Source of all values: a machine-learned model estimating the named method's output, not calculations or measurements. Some random noise has been added.

Applied to Co on Si's site next to interstitial Cl in diamond cubic Si (Fd-3m), ML-predicted HSE06 gives the binding energy Eb (positive means attraction) for neutral pair from neutral constituents as 1.38 eV.
Entry for a monovacancy with three P substituted in its first shell in diamond cubic Si (Fd-3m) after capturing interstitial palladium (remark: all defects neutral): ML-predicted HSE06 interstitial-to-cluster binding energy = 3.2 eV.
The short answer is that the ML-predicted HSE06 binding energy (positive if they attract) (between neutral defects) for the $\mathrm{Ca_{Si}}$-$\mathrm{Pt_{Si}}$ associate in diamond cubic Si (Fd$\bar{3}$m, no. 227) is 1.3 eV.
Applied to diamond-cubic Ge containing a single vanadium interstitial attached to a complex of one vacancy and three Sb on adjoining lattice sites, ML-predicted HSE06 gives the capture energy (drop in energy on adding one neutral interstitial to the neutral cluster) as about 1.52 eV.
The table lists the ML-predicted HSE06 pair binding energy for neutral defects (isolated defects minus complex) for the sulfur–silver complex (S_Si–Ag_i) in zincblende Si0.5Ge0.5 (alloy with ordered site occupancy) as 1.0 eV.
The table lists the ML-predicted HSE06 E_bind (neutral defects, isolated defects minus complex) for the Cd-P pair (Cd(Ge)–P(Si)) in zincblende Si₀.₅Ge₀.₅ (an ordered alloy) as 2.2 eV.
Going by ML-predicted HSE06, the complex binding energy for neutral defects (positive = bound) for C on Si's site next to N on Si's site in diamond cubic Si (Fd-3m) should be 0.8 eV.
We consider Sb on Ge's site next to interstitial vanadium in zinc-blende SiGe (F-43m, an ordered alloy), for which the ML-predicted HSE06 binding energy E_b (neutral defects, energy released on pairing) is 0.29 eV.
The short answer is that the ML-predicted HSE06 stepwise interstitial binding energy for an extra zinc atom between lattice sites trapped by a vacancy whose nearest neighbours include one In in Ge (remark: all defects neutral) is 3.42 eV.
Based on ML-predicted HSE06, the pairing energy (neutral defects, positive = bound) for a vacancy of Si next to As on Si's site in zinc-blende SiGe (F-43m, an ordered alloy) is estimated at 1.6 eV.
For a system consisting of interstitial sodium attached to a cluster of one P substituted next to a vacancy in Ge (remark: all defects neutral), the ML-predicted HSE06 stepwise interstitial binding energy is about 1.51 eV.
If ML-predicted HSE06 is used for the Ti_i defect added to a cluster of four Be substituted next to a vacancy in diamond cubic Si (Fd-3m), the resulting capture energy (drop in energy on adding one neutral interstitial to the neutral cluster) is 2.1 eV.
For Sn on Ge's site next to interstitial S in zinc-blende SiGe (F-43m, an ordered alloy), the ML-predicted HSE06 E_bind (neutral defects, energy cost of separating the pair) is about -0.17 eV.
The ML-predicted HSE06 number for the binding energy Eb (neutral pair from neutral constituents, positive = bound) of the Pd_i–Bi_Si pair in diamond cubic Si is 0.3 eV.
Note on a vacancy of Ge next to Cr on Ge's site in diamond-cubic Ge (Fd-3m): binding energy of the complex for neutral defects (positive = bound) with ML-predicted HSE06 is 1.74 eV.
In the ML-predicted HSE06 description of the cobalt–calcium complex (Co_{i}–Ca_{Si}) in zinc blende Si0.5Ge0.5 (atomically ordered alloy), the binding energy (positive if they attract) (between neutral defects) is 1.8 eV.
For the pairing energy for neutral pair from neutral constituents (energy released on pairing) of the complex formed by an interstitial Cu atom and an interstitial C atom (Cu_i–C_i) in germanium, ML-predicted HSE06 yields 1.16 eV.
System: Cd on Si's site next to Cu on Si's site in diamond cubic Si (Fd-3m); functional: ML-predicted HSE06; pair binding energy for neutral pair from neutral constituents (energy cost of separating the pair): 1.5 eV.
